Estimates, from a fitted model

For each compound: ML-estimated thermal conductivity [W/(m K)]; ML-estimated highest phonon frequency [cm-1]; ML-estimated hardness [GPa]; ML-estimated melting temperature T_m [K]
Ni₅B: 42 580 6.9 1500
Sn₃P₂: 24 230 1.8 780
Nd₃La₅S₁₂: 1.4 320 3.1 1900
P6̄ Ba₁₂Nd₂P₇: 0.71 220 1.9 1300
F4̄3m Hg₀.₉Cd₀.₁Te: 1.0 150 0.38 910
Li2K12Ge7: 0.8 370 1.2 810
Ca₁₂In₃Sb₁₀As: 1.2 230 2.5 1500
CeCo₄Bi₁₂: 1.6 190 2.2 840